Estimates, from a fitted model

# ML-estimated band gap [eV]; ML-estimated Debye temperature [K]; ML-estimated volume per atom [Å³ per atom]; ML-estimated compression modulus [gigapascals]; ML-estimated formation enthalpy [eV/atom]
ScAsSe4: 1.28 199 25.2 28.4 -0.79
Fe0.8Si0.2Mn1.9O4: 1.83 501 10.80 157 -2.06
MoNa3HO4: 3.46 373 13.37 40.4 -1.85
Er3YS6: 2.30 285 22.8 77 -2.35
Bi2Ce8S15 (I41cd): 1.50 267 24.7 66 -2.02
NaYbB2Se6: 1.26 186 22.4 34.4 -0.85
In0.83Ni0.17N: 1.12 395 13.17 160 -0.07
GePdS2.7Se0.3: 1.91 210 22.1 24.0 -0.44
K2Pt0.92Co0.08I6 (P4/mnc): 1.32 114 37.7 15.0 -0.83
PN0.97Br0.03O: 6.40 561 12.89 60 -1.32
K3Y0.97Ce0.03P2O8: 7.61 423 14.76 55 -2.95
BaTiN2: 1.64 381 16.19 104 -1.48
HfNF (R-3m): 3.37 414 12.28 178 -2.84
ZnH6Se2S1.8Cr0.2O6: 2.88 307 11.65 27.5 -0.97
MgNa3SbS4: 2.65 264 23.2 28.4 -1.14
Ba0.85Sr0.15CuSeF (P4/nmm): 2.95 255 20.1 60 -2.22